{"compound": "CuGeMoO6", "space_group": "P42nm", "method": "ML-r2SCAN+U and HSE06", "elastic constant (C44) [GPa]": 84.3}
{"compound": "hexagonal Au6PtFe2Al13La4", "space_group": "P-62m, No. 189", "method": "ML-r2SCAN", "elastic constant (C44) [GPa]": 50.8}